## PbB4Se7 [Pmn2_1]
ML-r2SCAN results
direction-averaged phonon thermal conductivity of the isotopically pure crystal at room temperature from the Boltzmann transport equation with r2SCAN: 2.52 W/m·K